{"formula": "orthorhombic tricalcium borate (Ca3(BO3)2)", "sg": "Pnnm, no. 58", "case": "temperature: 300", "xc": "ML-r²SCAN", "r2SCAN-BTE orientationally averaged lattice thermal conductivity at 300 K in the isotopically pure limit [W m-1 K-1]": 5.6}
{"formula": "triclinic B5LiO10Pb2", "sg": "P-1, no. 2", "case": "T = 300 K", "xc": "ML-r²SCAN", "isotope-pure lattice thermal conductivity (LTC) [W m-1 K-1]": 1.47}
{"formula": "monoclinic LiO6Si2Tl", "sg": "C2/c, no. 15", "xc": "ML-r²SCAN", "r2SCAN-BTE orientationally averaged lattice thermal conductivity at 300 K in the isotopically pure limit [W m-1 K-1]": 4.6}
{"formula": "orthorhombic BiBrO3Sn", "sg": "Pnma, no. 62", "case": "T = 300 K", "xc": "ML-r²SCAN", "isotope-pure lattice thermal conductivity (LTC) [W m-1 K-1]": 2.50}
{"formula": "monoclinic Fe2Li3O5", "sg": "Cc, no. 9", "case": "T = 300 K", "xc": "ML-r²SCAN+U", "isotope-pure lattice thermal conductivity (LTC) [W m-1 K-1]": 5.1}
{"formula": "monoclinic AlCa2O6Ru", "sg": "P21/c, no. 14", "case": "T = 300 K", "xc": "ML-r²SCAN", "isotope-pure lattice thermal conductivity (LTC) [W m-1 K-1]": 8.1}
{"formula": "orthorhombic Al7Bi8FeO48U8", "sg": "Imma, no. 74", "case": "T = 300 K", "xc": "ML-r²SCAN", "isotope-pure lattice thermal conductivity (LTC) [W m-1 K-1]": 2.51}
{"formula": "orthorhombic ordered AlSi0.5Ge0.5Se3", "sg": "Pbam, no. 55", "case": "T = 300 K", "xc": "ML-r²SCAN+rVV10", "isotope-pure lattice thermal conductivity (LTC) [W m-1 K-1]": 1.92}
{"formula": "In8Al8SbAs15", "sg": "P2221", "case": "at 300 K", "xc": "ML-r²SCAN+rVV10", "isotope-pure lattice thermal conductivity (LTC) [W m-1 K-1]": 13.8}
{"formula": "β-sodium metagallate", "case": "T = 300 K", "xc": "ML-r²SCAN", "isotope-pure lattice thermal conductivity (LTC) [W m-1 K-1]": 9.7}
{"formula": "orthorhombic AgHgP", "sg": "Pna21, no. 33", "case": "temperature: 300", "xc": "ML-r²SCAN", "r2SCAN-BTE orientationally averaged lattice thermal conductivity at 300 K in the isotopically pure limit [W m-1 K-1]": 0.63}
{"formula": "tetragonal Ga2P4SnZn", "sg": "I-4, no. 82", "case": "temperature: 300", "xc": "ML-r²SCAN+rVV10", "r2SCAN-BTE orientationally averaged lattice thermal conductivity at 300 K in the isotopically pure limit [W m-1 K-1]": 55}
{"formula": "rhombohedral MoO14S2Sb2", "sg": "R-3, no. 148", "case": "T = 300 K", "xc": "ML-r²SCAN", "isotope-pure lattice thermal conductivity (LTC) [W m-1 K-1]": 2.83}
{"formula": "trigonal Ni3S8V2", "sg": "P-3m1, no. 164", "case": "T = 300 K", "xc": "ML-r²SCAN+rVV10", "isotope-pure lattice thermal conductivity (LTC) [W m-1 K-1]": 6.2}
{"formula": "monoclinic Ba4Cl4Ge", "sg": "C2/m, no. 12", "case": "T = 300 K", "xc": "ML-r²SCAN+rVV10", "isotope-pure lattice thermal conductivity (LTC) [W m-1 K-1]": 1.40}
{"formula": "monoclinic LuMnOSb", "sg": "C2/m, no. 12", "case": "T = 300 K", "xc": "ML-r²SCAN", "isotope-pure lattice thermal conductivity (LTC) [W m-1 K-1]": 2.78}
{"formula": "SnRuF6", "sg": "R-3", "case": "at 300 K", "xc": "ML-r²SCAN", "isotope-pure lattice thermal conductivity (LTC) [W m-1 K-1]": 2.60}
{"formula": "monoclinic ferric antimonate (FeSbO4)", "sg": "P21/c, no. 14", "case": "T = 300 K", "xc": "ML-r²SCAN+U", "isotope-pure lattice thermal conductivity (LTC) [W m-1 K-1]": 20.1}
{"formula": "tetragonal Ag5FGe4O16Pr4", "sg": "I-4, no. 82", "xc": "ML-r²SCAN", "r2SCAN-BTE orientationally averaged lattice thermal conductivity at 300 K in the isotopically pure limit [W m-1 K-1]": 0.93}
{"formula": "rhombohedral Be4MnS5", "sg": "R3m, no. 160", "case": "T = 300 K", "xc": "ML-r²SCAN", "isotope-pure lattice thermal conductivity (LTC) [W m-1 K-1]": 34}
{"formula": "orthorhombic Br2HoLuO2", "sg": "C222, no. 21", "case": "T = 300 K", "xc": "ML-r²SCAN+rVV10", "isotope-pure lattice thermal conductivity (LTC) [W m-1 K-1]": 4.5}
{"formula": "Zr3Ga3Te2Au3O16", "sg": "P312", "xc": "ML-r²SCAN", "r2SCAN-BTE orientationally averaged lattice thermal conductivity at 300 K in the isotopically pure limit [W m-1 K-1]": 3.00}
{"formula": "orthorhombic silver(I) tellurate (Ag2TeO4)", "sg": "Fddd, no. 70", "case": "T = 300 K", "xc": "ML-r²SCAN", "isotope-pure lattice thermal conductivity (LTC) [W m-1 K-1]": 0.87}
{"formula": "monoclinic Cs2STe2V", "sg": "P21, no. 4", "case": "T = 300 K", "xc": "ML-r²SCAN+rVV10", "isotope-pure lattice thermal conductivity (LTC) [W m-1 K-1]": 0.39}